Surrogate-model predictions

ML-estimated r²SCAN+rVV10 run on rock-salt PaN(111) grown on rhombohedral Ti₈C₅(011̄5) finished: work of separation = 2.94 J/m²